A fitted model's guesses for real and hypothetical materials.

Q: What does ML-r2SCAN+U shifted to the HSE06 gap give for Ba₆Ni₇F₂₆ [Cm]?
A: The birefringence at long wavelengths is 0.0078.

Task: estimate the ML-r2SCAN shifted to the HSE06 gap result for Li₃BiPu₂Se₆ [C2/m].
Answer: birefringence at long wavelengths 0.171

Task: estimate the ML-r2SCAN+rVV10 shifted to the HSE06 gap result for C7H14ClNS2Sr [P-1].
Answer: birefringence at long wavelengths 0.106

Q: What does ML-r2SCAN+U shifted to the HSE06 gap give for PdVBr₆ [P-1]?
A: The birefringence at long wavelengths is 0.45.

Task: estimate the ML-r2SCAN shifted to the HSE06 gap+SOC result for Ba₄As₂S₆ICl [Pmn2₁].
Answer: birefringence at long wavelengths 0.069

Task: estimate the ML-r2SCAN+rVV10 shifted to the HSE06 gap result for Ca2ZnAs2 [Cmc21].
Answer: birefringence at long wavelengths 0.047

Task: estimate the ML-r2SCAN shifted to the HSE06 gap result for Cs₃GaSi₇Mo [P-1].
Answer: birefringence at long wavelengths 0.37

Q: What does ML-r2SCAN+U shifted to the HSE06 gap give for La₄Mn₂Ni₃O₁₂ [P3m1]?
A: The birefringence at long wavelengths is 0.096.

Task: estimate the ML-r2SCAN shifted to the HSE06 gap result for CrSi₃₅C₃₆ [P3m1].
Answer: birefringence at long wavelengths 0.0141

Q: What does ML-r2SCAN shifted to the HSE06 gap give for Hf₁₄ZrVO₃₂ [P1]?
A: The birefringence at long wavelengths is 0.061.

Q: What does ML-r2SCAN shifted to the HSE06 gap give for RbBeVO₄ [Pna2₁]?
A: The birefringence at long wavelengths is 0.0144.

Q: What does ML-r2SCAN+rVV10 shifted to the HSE06 gap give for Sb₂SeO₆H₂ [P-3]?
A: The birefringence at long wavelengths is 0.102.

Q: What does ML-r2SCAN+U shifted to the HSE06 gap give for BaCuFeO₃ [Pc]?
A: The birefringence at long wavelengths is 0.090.

Q: What does ML-r2SCAN shifted to the HSE06 gap+SOC give for YGaV₂O₈ [I-4m2]?
A: The birefringence at long wavelengths is 0.175.

Q: What does ML-r2SCAN+rVV10 shifted to the HSE06 gap give for Sc₃Al₈GaBi₄Se₂₄ [P-1]?
A: The birefringence at long wavelengths is 0.126.

Q: What does ML-r2SCAN+rVV10 shifted to the HSE06 gap give for Rb₂CeAsS₄ [Fddd]?
A: The birefringence at long wavelengths is 0.153.

Q: What does ML-r2SCAN+rVV10 shifted to the HSE06 gap give for As₂Se₂S [Pc]?
A: The birefringence at long wavelengths is 0.42.

Task: estimate the ML-r2SCAN+U shifted to the HSE06 gap result for Y₃VO₅(OH)₃ [P2₁/m].
Answer: birefringence at long wavelengths 0.041

Q: What does ML-r2SCAN shifted to the HSE06 gap give for Nd₂(SeO₄)₃ [R-3c]?
A: The birefringence at long wavelengths is 0.0058.

Task: estimate the ML-r2SCAN shifted to the HSE06 gap result for KClF₂ [R-3m].
Answer: birefringence at long wavelengths 0.42

Task: estimate the ML-r2SCAN+rVV10 shifted to the HSE06 gap result for K₂LaNaS₄ [P2/m].
Answer: birefringence at long wavelengths 0.202

Q: What does ML-r2SCAN+rVV10 shifted to the HSE06 gap give for N₁₄H₂₆CuO₂₀S₂ [P-1]?
A: The birefringence at long wavelengths is 0.148.

Q: What does ML-r2SCAN shifted to the HSE06 gap give for LiSmS2 [I41/amd]?
A: The birefringence at long wavelengths is 0.0188.

Q: What does ML-r2SCAN shifted to the HSE06 gap give for Li₂AlO(BO₃) [P2₁/c]?
A: The birefringence at long wavelengths is 0.0247.